Estimated by a model fitted to DFT

ML-predicted r2SCAN gives N on interstitial sites [+3] in Al2O3 (θ-phase) a kinetic barrier to long-range diffusion of 1.01 eV. estimated HSE06 gives the Cl_O-P_O pair in bixbyite In2O3 [Ia-3] (remark: shallow levels aren't counted) a transition level above valence band (+4/+2) of 1.42 eV. ML-predicted HSE06 predicts that the Zn_Si-F_i complex in SiGe, ordered as zinc blende (the real alloy is random) (remark: shallow levels aren't counted) has a -1/-3 level relative to the VBM of 1.09 eV. ML-HSE06 predicts that a single Fe atom replacing In adjacent to a single K interstitial in crystalline InGaZnO4, with Ga and Zn ordered in rows has a binding energy (positive if they attract) (Fermi level at the valence band's top) of -0.21 eV. ML-predicted HSE06 gives Ta interstitial in charge state +3 in BAs [F-43m] (zinc-blende) a rate-limiting migration barrier of 2.53 eV. estimated HSE06 predicts that a single Si atom replacing Zr adjacent to the Be interstitial in HfZrO4 [Pc] (an ordered alloy) has a binding energy of the neutral pair of 1.55 eV. estimated HSE06 gives a Si atom occupying a Ti site next to an extra, interstitial Ni atom in rutile TiO2 (remark: shallow levels aren't counted) an energy of the +2/+1 transition above the valence band top of 1.82 eV. surrogate HSE06 hybrid DFT predicts that a complex of an indium-for-gallium substitution and the vanadium interstitial in β-Ga2O3 has an Eb for (In(Ga)-vanadium(i))⁰ formed from In(Ga)⁰ + vanadium(i)⁰ (positive if bound) of 0.16 eV. surrogate HSE06 predicts that a nearest-neighbor pair of a Cu interstitial and Si in place of one C atom in 4H-SiC [P63mc] has a binding energy of the complex formed via Si_C(0) + Cu_i(0) → Si_C–Cu_i(0) of 0.53 eV. ML-predicted HSE06 gives Ca on Ga's site next to Ti on Ga's site in hexagonal GaN a binding energy (positive if they attract) (Ca_Ga(-1) + Ti_Ga(+1) → Ca_Ga–Ti_Ga(0)) of 0.73 eV. ML-estimated HSE06 gives Ta substituting for Zr and interstitial Li side by side in monoclinic ZrO2 a pair binding energy (Ta_Zr(0) + Li_i(+1) → Ta_Zr–Li_i(+1)) of 0.14 eV. surrogate HSE06 predicts that the 1NN complex of one Be atom in place of a host Ge atom with W substituting for Ge in α-quartz GeO2 [P3121] has a charge-conserving binding energy for Be_Ge(-2) + W_Ge(+2) → Be_Ge–W_Ge(0) of 3.49 eV. surrogate HSE06 predicts that the I_O-N_O pair in α-quartz SiO2 (remark: shallow levels aren't counted) has a CBM-referenced depth of ε(+3/+2) of 7.54 eV. ML-HSE06 gives a nearest-neighbor pair of tungsten substituting for hafnium and a C_Hf substitution in HfO2 [Pca21] an energy released by the reaction C_Hf(0) + W_Hf(+1) → C_Hf–W_Hf(+1) of 0.83 eV. ML-predicted HSE06 predicts that nitrogen at an oxygen site paired with a missing oxygen atom in cuprite (Cu2O) has a binding energy for all-neutral constituents of 0.08 eV. estimated HSE06 gives the C_i defect directly beside the P-on-Ge substitution in Ge-I an energy lowering upon pairing, P_Ge(+1) + C_i(-1) → P_Ge–C_i(0) of 0.88 eV. ML-HSE06 gives Re on Mg moving with a neighbouring V_Mg [+3] in MgO (rock-salt) a long-range migration barrier of 3.37 eV. ML-HSE06 predicts that Ti occupying one Zn site as a nearest neighbour of Zr occupying one Zn site in B4 ZnO has a fixed-charge binding energy for Ti_Zn(+1) + Zr_Zn(+2) → Ti_Zn–Zr_Zn(+3) of -0.84 eV. estimated HSE06 predicts that one Sn atom in place of a host C atom and the Cu interstitial on neighbouring sites in C [Fd-3m] has a binding energy (positive if they attract) (Sn_C(0) + Cu_i(-1) → Sn_C–Cu_i(-1)) of 0.58 eV. ML-predicted HSE06 gives C on Se's site next to O on Se's site in cubic ZnSe (remark: shallow levels aren't counted) a 0/-1 ionization level above the VBM of 0.62 eV. surrogate HSE06 gives Se replacing an O atom next to an extra, interstitial F atom in hexagonal La2O3 [P-3m1] (remark: shallow levels aren't counted) a ε(+1/-1) − E_V of 2.13 eV. ML-estimated HSE06 gives a complex of sulfur substituting for oxygen and a zirconium atom occupying a silicon site in sinoite (Si2N2O) a binding energy with the Fermi level at the conduction band's bottom of 0.46 eV. estimated HSE06 gives Nb_int^+3 in rhombohedral LaAlO3 a hopping barrier for long-range diffusion of 2.1 eV. ML-predicted HSE06 predicts that P on In's site next to interstitial vanadium (V, which isn't a vacancy) in zinc-blende InP [F-43m] has an E_bind ((P_In-vanadium_i)^{•••} from P_In^{••} + vanadium_i^{•}, positive if bound) of 0.26 eV. surrogate HSE06 predicts that mobile interstitial Si carrying total charge +2 in ZnS (zinc-blende) has an energy barrier for diffusion (excluding formation) of 0.97 eV. estimated r2SCAN predicts that Ni migration by the vacancy mechanism in CaF2 [Fm-3m] (fluorite-type, on Ca's site, paired with a vacancy of Ca, charge -2) has a migration barrier of 1.83 eV. ML-predicted HSE06 gives Te on the O sublattice in the first coordination shell of one C atom in an interstitial position in tetragonal SrTiO3 a binding energy (positive if they attract) (Te_O(0) + C_i(-1) → Te_O–C_i(-1)) of 0.27 eV. ML-predicted HSE06 gives the As_Si-Fe_i complex in diamond cubic Si [Fd-3m] a E_B (neutral) of 0.09 eV. estimated HSE06 predicts that the nearest-neighbour configuration of interstitial N and Ge substituting for Si in β-Si3N4 has a complex binding energy for total charge +2 of 0.13 eV. estimated HSE06 predicts that Cl on S's site next to interstitial Na in bulk 2H-MoS2 has a binding energy at E_F = the valence band's top of -0.39 eV. ML-HSE06 gives the +1 state of interstitial Fe atoms in ZnTe [F-43m] (zinc-blende) an energy barrier for diffusion (excluding formation) of 0.46 eV. estimated HSE06 gives the nearest-neighbour pair of the Mg_Sn substitutional defect and Zn substituting for Sn in litharge-type SnO a binding energy with the Fermi level at the valence band's top of 0.22 eV.